Rough figures, taken from calculations and perturbed at random.

With the approximate DFT-r2SCAN functional, the ε(4-/2-) − Ev for a Sc vacancy defect next to interstitial H in cubic Sc2O3 works out to about 4.15 eV.
Within approximate DFT-HSE06, the ε(+/2+) − Ev for N on the O site next to an O vacancy defect in zircon (ZrSiO4) (remark: N_O–v_O(+1) has rearranged away from the named sites) comes to about 1.29 eV.
In the case of Lu on the Hf site next to Si on the Hf site in monoclinic HfO2 (P2_1/c) (remark: some electrons of Lu_Hf–Si_Hf(-2) may be the host's own; some electrons of Lu_Hf–Si_Hf(-3) may be the host's own), the ε(3-/2-) − Ev from approximate DFT-r2SCAN is about 4.65 eV.
When Cl on the O site next to interstitial H in cuprite (Cu2O) is treated with approximate DFT-HSE06, the ε(+/2+) − Ev is about 0.28 eV.
For the ε(0/+) − Ev for Hf on the Al site next to Zn on the Al site in wurtzite AlN, the approximate DFT-HSE06 value is about 0.57 eV.
For C on Si's site next to interstitial Na in diamond cubic Si (Fd-3m) (remark: the host may rearrange around C_Si–Na_i(-1)), the approximate DFT-r2SCAN ε(-/+) − Ev is about 0.62 eV.
The approximate PBE0 functional places the ε(-/0) − Ev for La on the Ca site in fluorite CaF2 (remark: the host may rearrange around La_Ca(-1)) at 8.9 eV.
Density functional theory with approximate DFT-r2SCAN puts the ε(0/+) − Ev for S on the N site next to Si on the Al site in w-AlN at about 4.1 eV.
Entry for C on O's site next to Sc on Zr's site in monoclinic ZrO2 (P21/c) (remark: C_O–Sc_Zr(+3) has rearranged away from the named sites): approximate DFT-r2SCAN ε(3+/5+) − Ev = 2.59 eV.
System: an O self-interstitial next to an O self-interstitial in α-quartz SiO2 (P3_221); functional: approximate DFT-HSE06; ε(-/0) − Ev: 4.31 eV.
For interstitial F next to interstitial F in c-In2O3 (remark: F_i–F_i can rearrange into a lower defect), we find the approximate DFT-HSE06 ε(2-/-) − Ev to be 1.4 eV.
